# Neural-network predictions for known or invented materials (not simulated directly)

[ML-r2SCAN+rVV10] monoclinic BiSbSe4 in P2/m, No. 10: plasma frequency ωp = 0.78 eV
[ML-RPBE] (001) orthorhombic MgLaGe2 surface in Amm2, No. 38: *OH adsorption energy ΔE from RPBE = -1.40 eV